# Values estimated by a neural network

formula; symmetry; case; theory; remark; result
Co1 Ni3 S8 Sn4; Amm2, #38; -; ML-r2SCAN meta-GGA; -; largest local spin moment inside an integration sphere 1.7 Bohr magnetons
B1 La1 Ni2 Ru1; P4/mmm, #123; -; ML-r2SCAN meta-GGA; probably metallic, and in good metals electrons carry most of the heat; κph,min 1.0 W/(m·K)
AuSn4Se2Te; P2/m; -; ML-r2SCAN+rVV10; -; Poisson's ratio ν 0.33
Au6 Ba2 Mg1 Pt1; C2/m, #12; -; ML-r2SCAN meta-GGA; -; DOS at EF with SOC 0.34 per eV per atom
Ni1 Sr3 Y3; C2/m, #12; -; ML-r2SCAN meta-GGA; -; maximum ρλ over the transport axes 65 ×10⁻¹⁶ Ω m²
Hf1 Pd1 Zn1 Zr1; P4mm, #99; -; ML-r2SCAN meta-GGA; -; minimum unscreened plasma frequency 3.3 eV
Cl9 Nb3 Rb2; C2/m, #12; -; ML-r2SCAN+rVV10 shifted to the HSE06 gap; -; direct absorption onset at α = 10 μm⁻¹ 2.0 eV
Ta3Zn4Ge; Pmmm; -; ML-r2SCAN meta-GGA; -; 400–700 nm absorption cross section per volume of a sphere in water in the small-particle limit 14 μm²/μm³
Co1 Sb12 Sr6 Y4 Zn9; P1, #1; -; ML-r2SCAN+rVV10; -; ε″(633 nm) 13
In12 Ir1 Ni3 Sn8; P-3, #147; -; ML-r2SCAN meta-GGA; -; density of states at the Fermi level 0.40 per eV per atom
B6 Ga8 Se9 Si1 Te4; P-1, #2; tellurium vacancy; ML-DD-RSH-CAM; further charges may be stable; (0/−) acceptor level below the conduction band 0.7 eV
Cmcm SrSn(001) on Fm-3m CeO2(111); -; -; ML-r2SCAN+rVV10; -; potential step due to the interface dipole -1.0 eV